Machine-learning estimates, not calculations

## hexagonal NbN(10-10) on a ScPd3(100) substrate
ML-predicted r2SCAN+rVV10 results
work per unit area to separate the interface into two free surfaces: 3.13 J m-2